Formula & Symmetry & Functional & Bulk modulus B [GPa] \\
\hline
Dy3MnC4 & P4/n & ML-PBEsol & 144 \\
CGaMoRu & P6₃mc, hexagonal & ML-r²SCAN & 234 \\
Si₆V₂W & C222, orthorhombic & ML-r²SCAN & 206 \\
Co₅Sn₄Zn & P4/mmm, tetragonal & ML-r²SCAN & 123 \\
Fe₂Si₃Ti₃ & P1̄, triclinic & ML-PBEsol & 179 \\
F₆LaSc & Fm3̄m, cubic & ML-r2SCAN+U & 76 \\
FeZrN2 & P3m1 & ML-r²SCAN & 204 \\
BaH₁₂Ir₂Nd₂Te & P2₁/m, monoclinic & ML-r²SCAN & 54 \\
PdIn6Ge2 & P-62m & ML-r²SCAN & 60 \\
EuNb₃O₆ & P6̄2m, hexagonal & ML-PBEsol & 154 \\
GeInNi₃S₂ & R3̄m, rhombohedral & ML-r²SCAN & 90 \\
B₁₀Cd₄O₃₀TcZr₅ & P1̄, triclinic & ML-r2SCAN+U & 141 \\